Calculated results with some random noise added

With approximate hybrid DFT (HSE06), we obtain for Sc on Hf's site next to Ti on Hf's site in monoclinic HfO2 [P21/c] (remark: the host may rearrange around Sc_Hf(+1)) an association energy (positive means attraction) for (Sc_Hf–Ti_Hf)²⁺ formed from Sc_Hf⁺ + Ti_Hf⁺ of 0.33 eV.
Calculations on Al on Si's site next to P on C's site in 4H-SiC [P63mc] with approximate hybrid DFT (HSE06) yield an association energy (positive means attraction) for neutral pair from neutral constituents of 4.02 eV.
With approximate hybrid DFT (HSE06), we obtain for a carbon–copper defect pair (C_O–Cu_i) in alpha-Al2O3 [R-3c, no. 167] (remark: a level of C_O–Cu_i may be missing) a transition level ε(0/+) measured from the VBM of 3.62 eV.